Estimates, from a fitted model

# ML-estimated longitudinal sound speed [km/s]; ML-estimated formation enthalpy [eV/atom]; ML-estimated bulk modulus B [GPa]
Al0.9Ga0.1Sb0.9As0.1: 4.8 -0.29 58
GdSn1.46Ge0.54: 3.7 -0.69 64
K3Mg2Ti4AsO14: 6.6 -2.84 89
AlTi3ON: 8 -1.75 191
CuAlTi2: 6.3 -0.31 116
Sc0.75Lu0.25F3: 6.7 -4.26 69
BaAg2Si0.04Ge0.96Te4: 2.8 -0.59 30.5
K8Zn15.7Cu2.3Sb28: 3.4 -0.27 38.1
Sn2Be3Zr5Li6S18: 5.1 -1.47 50
BaNi1.45Co0.55As2: 4.1 -0.70 67
Ti3Fe4MnSi4C2: 7.6 -0.58 188
Al5AgS7 [#11]: 5.7 -1.20 63
Ga2V0.01Ti0.99O5: 7.5 -2.60 173
Sn0.95Al0.05: 3.2 -0.04 49.8
Sc0.336Zr0.784Os0.98Ge0.9: 5.4 -0.76 193
Cu0.67Ag0.33InTe2: 3.4 -0.31 39.4